{"formula": "monoclinic CoGa2F9", "sg": "C2/m", "xc": "ML-r2SCAN+U", "hole effective mass [m0]": 9.5}
{"formula": "Fr7RbLa4Br20", "sg": "I-4", "xc": "ML-r2SCAN+rVV10", "hole effective mass [m0]": 7.9}
{"formula": "orthorhombic Cs8Cd4InSnBiPb", "sg": "Amm2", "xc": "ML-DFT-r2SCAN", "hole effective mass [m0]": 1.53}
{"formula": "Rb5NbO6", "sg": "C2/m", "xc": "ML-DFT-r2SCAN", "hole effective mass [m0]": 7.5}
{"formula": "AlV3Ga2S9O3", "sg": "P-1", "xc": "ML-DFT-r2SCAN", "hole effective mass [m0]": 2.94}
{"formula": "cubic Al27BiP26", "sg": "F-43m", "xc": "ML-DFT-r2SCAN", "hole effective mass [m0]": 0.74}
{"formula": "triclinic C16H24O6", "sg": "P-1", "xc": "ML-r2SCAN+rVV10", "hole effective mass [m0]": 8.6}
{"formula": "Cs8Ni8I3Cl21", "sg": "P63/mmc", "xc": "ML-r2SCAN+U", "hole effective mass [m0]": 5.0}
{"formula": "monoclinic ordered Sr0.8Ca0.2Te", "sg": "P2_1", "xc": "ML-r2SCAN+rVV10", "hole effective mass [m0]": 0.68}
{"formula": "RbCr3Se3", "sg": "P63/m", "xc": "ML-DFT-r2SCAN", "hole effective mass [m0]": 7.8}
{"formula": "rhombohedral Zn8Al15RhO32", "sg": "R-3m", "xc": "ML-DFT-r2SCAN", "hole effective mass [m0]": 8.5}
{"formula": "orthorhombic K4BiF", "sg": "Cmcm", "xc": "ML-r2SCAN+rVV10", "hole effective mass [m0]": 1.29}
{"formula": "Be2ZnGe3As6", "sg": "P213", "xc": "ML-DFT-r2SCAN", "hole effective mass [m0]": 0.37}
{"formula": "triclinic HgZn15Si8O32", "sg": "P1", "xc": "ML-DFT-r2SCAN", "hole effective mass [m0]": 7.6}
{"formula": "monoclinic Ag2MgGeS4", "sg": "Pc", "xc": "ML-r2SCAN+rVV10", "hole effective mass [m0]": 1.72}
{"formula": "triclinic Ge8H10ClNO3", "sg": "P-1", "xc": "ML-r2SCAN+rVV10", "hole effective mass [m0]": 2.43}
{"formula": "monoclinic Ge2ON2", "sg": "Cc", "xc": "ML-DFT-r2SCAN", "hole effective mass [m0]": 2.93}
{"formula": "triclinic C11H17N3O4P", "sg": "P-1", "xc": "ML-r2SCAN+rVV10", "hole effective mass [m0]": 11.5}
{"formula": "tetragonal K2CdSiTe4", "sg": "I-42m", "xc": "ML-r2SCAN+rVV10", "hole effective mass [m0]": 0.79}
{"formula": "Na4Ga3Ti3O12Cl", "sg": "P-43n", "xc": "ML-DFT-r2SCAN", "hole effective mass [m0]": 27.8}
{"formula": "orthorhombic HgCdAsCl", "sg": "Pmma", "xc": "ML-r2SCAN+rVV10", "hole effective mass [m0]": 0.54}
{"formula": "VOCl3", "sg": "Pnma", "xc": "ML-r2SCAN+rVV10", "hole effective mass [m0]": 5.5}
{"formula": "cubic SrCu3Si4O12", "sg": "Im-3", "xc": "ML-DFT-r2SCAN", "hole effective mass [m0]": 5.0}
{"formula": "triclinic ZnInPTe", "sg": "P1", "xc": "ML-r2SCAN+rVV10", "hole effective mass [m0]": 0.42}
{"formula": "trigonal Os2C3N3O6F4", "sg": "P3_1", "xc": "ML-DFT-r2SCAN", "hole effective mass [m0]": 17.3}
{"formula": "monoclinic Ag4AlRuO6", "sg": "Cm", "xc": "ML-DFT-r2SCAN", "hole effective mass [m0]": 2.96}
{"formula": "Li3Pr2InO6", "sg": "C2/m", "xc": "ML-r2SCAN+rVV10, without spin-orbit coupling, averaged at 300 K, over all directions", "average effective mass of holes [m0]": 2.43}
{"formula": "Li3Cr(PO4)2", "sg": "C2/m", "xc": "ML-r2SCAN+U", "hole effective mass [m0]": 5.0}
{"formula": "orthorhombic Ra2BiAlTe5", "sg": "Cmc2_1", "xc": "ML-r2SCAN+rVV10", "hole effective mass [m0]": 0.79}
{"formula": "cubic PbLaCuSe3", "sg": "P-43n", "xc": "ML-r2SCAN+rVV10", "hole effective mass [m0]": 1.47}
{"formula": "monoclinic ordered In0.5Ga0.5Te", "sg": "P2/c", "xc": "ML-r2SCAN+rVV10", "hole effective mass [m0]": 0.40}
{"formula": "Be2Zn2In4Bi2S13", "sg": "P-3m1", "xc": "ML-DFT-r2SCAN", "hole effective mass [m0]": 1.39}